Approximate values from a learned model for possibly hypothetical materials (not calculations).

Calculations on Ce$_2$ZrSi$_4$Ir in P4/nmm with ML-r²SCAN yield an estimated bandgap of 0.0 eV. Calculations on vanadium beryllium germanide (V$_2$Be$_3$Ge) in R$\bar{3}$m with ML-r²SCAN yield an estimated bandgap of 0.0 eV. Calculations on Cu2Si7Ni7S32 in R-3 with ML-r²SCAN yield an estimated bandgap of 0.0 eV. Calculations on Zr3Ru2Au in P4/mmm with ML-r²SCAN yield an estimated bandgap of 0.0 eV. Calculations on ScMnGa in Imm2 with ML-r²SCAN yield an estimated bandgap of 0.0 eV. Calculations on LaNb4Ru5 in P4/mmm with ML-r²SCAN yield an estimated bandgap of 0.0 eV. Calculations on Ca$_2$Mg$_4$ZnCoO$_8$ in P$\bar{4}$2m with ML-r2SCAN+U yield an estimated bandgap of 3.0 eV. Calculations on Mg3Pd20Si6 in Fm-3m with ML-r²SCAN yield an estimated bandgap of 0.0 eV.